ML estimates for materials that may not exist

Within ML-r2SCAN+rVV10 with HSE06 band edges, monolayer TiS$_{3}$ in contact with HfN(100) (remark: this method failed a lab check) is found to have a Schottky barrier Φ$_{n}$ of 0.07 eV.
Within ML-r2SCAN, Rh2Si on GaN(10-10) is found to have an interfacial energy of 1.68 J/m^2.
The (130) surface of Y4Ga2In5 (Pbam) was studied in ML-r2SCAN, where its work function φ equals 3.84 eV.
the quartz-structured GeO$_{2}$(0001)/Au(001) interface was studied in ML-r2SCAN+rVV10 with HSE06 band edges, where its Schottky barrier Φ$_{n}$ equals 0.61 eV.
Al(111) on top of BaF$_{2}$(110), fit 3 was studied in ML-r2SCAN+rVV10 (remark: this method failed a lab check), where its work of separation W$_{sep}$ equals 0.45 J/m^2.
Within ML-r2SCAN, Zr$_{2}$Zn$_{2}$Al (I4/mmm) is found to have a plasma frequency of 4.04 eV.
Within ML-r2SCAN+rVV10, YSb(100) on top of BeO(10$\bar{1}$0) (remark: this method failed a lab check) is found to have a work of separation W$_{sep}$ of 0.59 J/m^2.
Within ML-r2SCAN, Sc$_{3}$BaGaAl$_{2}$Ge$_{2}$ (Amm2) is found to have a predicted band gap of 0.00 eV.
the LaInO$_{3}$/Bi$_{0.5}$La$_{0.5}$ScO$_{3}$ heterojunction, strained to PbZr$_{0.75}$Ti$_{0.25}$O$_{3}$ (001) was studied in an ML model of a dielectric-dependent hybrid+SOC (remark: this method failed a lab check), where its CBM of La$_{0.5}$Bi$_{0.5}$ScO$_{3}$ relative to LaInO$_{3}$ equals -0.49 eV.
Mg$_{2}$Al$_{2}$O$_{5}$ (Ima2) was studied in ML-r2SCAN, where its electron effective mass m* equals 0.42 m₀.
Within ML-r2SCAN, the a-ZrO$_{2}$–Sc$_{3}$Al interface (remark: a learned potential made the glass; this method failed a lab check) is found to have a WF_eff of 3.61 eV.
Within ML-HSE06, KPrRe$_{2}$O$_{6}$ (Pmc2$_{1}$) (remark: 4f levels left out) is found to have a predicted band gap of 2.40 eV.